Estimated by a model fitted to DFT

compound	method	work of separation [J/m^2]
GaSb(111)A/RbLaS2(0001) stack	surrogate r2SCAN+rVV10	0.21
InF3(0001)/ZnGeO3(0001) stack	surrogate r2SCAN+rVV10	0.79